Estimates, from a fitted model

Columns: ML-estimated band gap energy [electron volts]; ML-estimated thermal conductivity [W m⁻¹ K⁻¹]
Sm2MnCuO6: 1.24, 2.40
C2/m SrLaFeSbO6: 1.85, 2.58
LaMg2Zn0.2H7Pd0.8: 1.69, 2.43
Sm2.8Nd0.2NiGaS7: 1.74, 1.17
Bi7B3O15: 3.03, 1.41
CaAlSi4N7: 5.21, 7.4
K2Mn2(BrCl)3: 4.52, 0.87
K2Nd4Cu4S9: 1.87, 1.18